ML estimates for materials that may not exist (not calculations):

At the ML-r²SCAN level, the (011) face of CuH$_{5}$Na$_{2}$P$_{4}$ in No. 1 shows a γ$_{surf}$ of 0.2 J m⁻². At the ML-r2SCAN+rVV10 level, bilayer HfNBr (remark: this method failed a lab check) shows an interfacial work of separation of 0.25 J m⁻². At the ML-r²SCAN level, Al$_{4}$Ca$_{2}$Fe$_{2}$MgPd$_{4}$ in No. 115 shows a heat of formation of -0.5 eV/atom. According to ML-r2SCAN+rVV10, Ba(NH3)2Br2 in R-3m has a m$_{e}$* of 0.4 mₑ. According to ML-r²SCAN, Ru$_{3}$Ti on ZrO$_{2}$, with 4.5 O/nm² at the interface (remark: a learned potential made the glass) has an unrelaxed work of separation of 3.4 J m⁻². At the ML-r2SCAN+rVV10 level, AsF$_{2}$Rb$_{5}$S$_{4}$ in No. 38 shows a predicted electronic band gap of 2.5 eV. According to ML-r2SCAN+rVV10, amorphous Y$_{2}$O$_{3}$-La$_{2}$O$_{3}$ (molar ratio 53:47) (remark: a learned potential made the glass) has a tensile modulus of 90 GPa. At the ML-HSE06 + spin-orbit coupling level, the Hg$_{0.6875}$Mg$_{0.3125}$Se$_{0.1875}$Te$_{0.8125}$/Hg$_{0.3125}$Cd$_{0.6875}$S$_{0.0625}$Te$_{0.9375}$ interface grown on CdTe(001) (remark: this method failed a lab check) shows a valence band step from the second layer to the first layer of 0.0 eV. At the ML-r2SCAN+rVV10 level, Zr2Se in Cmmm shows an orientation-averaged linear expansion coefficient α(300 K) of 9 ppm/°C. According to ML-r2SCAN with HSE06 band edges, $\mathrm{V_{O}}$ in Ba$_{2}$O$_{3}$Zn in No. 15 (remark: further charges may be stable) has a trap level E$_{t}$ − E$_{v}$ (1+/0) of 2.4 eV. At the ML-r²SCAN level, neutral $\mathrm{V_{O}}$ in Bi$_{2}$MgO$_{6}$Te in No. 148 (O-rich regime) shows an E$_{f}$ of 3.1 eV. According to ML-r2SCAN+rVV10 with HSE06 band edges, $\mathrm{Sn_{Se}}$ in OSeSn$_{2}$ in No. 10 (in the growth limit that most favours this defect) (remark: further charges may be stable) has an E$_{form}$ (E$_{F}$ at midgap) of 1.8 eV.